Provenance: each value below was estimated by a machine-learned model emulating the named method, and none was calculated or measured. Some random noise has been added.

Property: binding energy (drop in energy from two distant neutral defects to one neutral pair); system: the nearest-neighbour pair of one Zr atom in place of a host Ge atom and the Al-on-Si substitution in SiGe; surrogate HSE06 value: 0.5 eV.
Method: surrogate HSE06; property: stepwise interstitial binding energy; structure: a single S4V defect in silicon after capturing an interstitial Cr atom (remark: all defects neutral); value: 0.02 eV.
We consider a pair of adjacent defects in SiGe, ordered as zinc blende (the real alloy is random) comprising the Nb_Ge substitutional defect and a single Zn interstitial, for which the surrogate HSE06 pair binding energy (energy of the isolated neutral defects minus that of the neutral pair) is 1.5 eV.
The neutral-interstitial binding energy for interstitial Na attached to the vacancy-centred Se4V cluster in Ge (Fd-3m), according to surrogate HSE06, is about 2.06 eV.
Surrogate HSE06 | Si (Fd-3m) containing substitutional La on the Si site and Nb at an interstitial site as nearest neighbours | neutral-state binding energy | 2.56 eV
The predicted neutral-pair binding energy (positive when the pair is more stable than its separate neutral parts) for a complex of Ti at a site normally held by Ge and an interstitial vanadium atom at nearest-neighbour separation in germanium, using surrogate HSE06, is 1.8 eV.
Evaluating the pair dissociation energy (energy needed to split the neutral pair into isolated neutral defects) for the nearest-neighbour configuration of the Pd_Si substitutional defect and S on the Si sublattice in SiGe, ordered as zinc blende (the real alloy is random) with surrogate HSE06 gives 1.5 eV.
With the surrogate HSE06 functional, the binding energy (energy released when two neutral defects form a neutral pair) for La on the Ge sublattice and one Ag atom in an interstitial position side by side in SiGe works out to 2.42 eV.
Modelling a dopant-vacancy complex of composition BTe2V in Si with surrogate HSE06, one finds that the cluster binding energy (isolated neutral vacancy and dopants minus the neutral cluster) is 6.8 eV.
The value we adopt for the surrogate HSE06 pair binding energy (energy of the isolated neutral defects minus that of the neutral pair) of the defect formed when an empty Ge lattice site captures an extra Ti atom between lattice sites in germanium is 3.0 eV.
The surrogate HSE06 data give the incremental binding energy (separate cluster and interstitial minus the combined complex, all neutral) for vanadium at an interstitial site added to a vacancy with two C on neighbouring lattice sites in Ge as 5.2 eV.
For reference, the surrogate HSE06 defect-defect binding energy for the nearest-neighbour pair of the Nb_i defect and a single Cl interstitial in Ge (remark: all defects neutral) is about -0.18 eV.
The neutral binding energy (referenced to the two isolated neutral defects, positive if pairing is favoured) that surrogate HSE06 assigns to substitutional Na with a substitutional Ni atom as its nearest neighbour in Ge (Fd-3m) is 1.55 eV.
Note that the surrogate HSE06 binding energy (energy released when two neutral defects form a neutral pair) for Y at a site normally held by Si and F substituting for Si on neighbouring sites in SiGe (F-43m) is 2.93 eV.
Using surrogate HSE06, we find that the neutral complex binding energy for As at a site normally held by Ge paired with one Nb atom in an interstitial position at nearest-neighbour distance in SiGe (F-43m) is about 0.77 eV.
Method: surrogate HSE06; property: defect binding energy (pair and separate parts all uncharged, positive means bound); structure: Cu occupying one Si site with N at a site normally held by Ge as its nearest neighbour in SiGe, ordered as zinc blende (the real alloy is random); value: 1.95 eV.
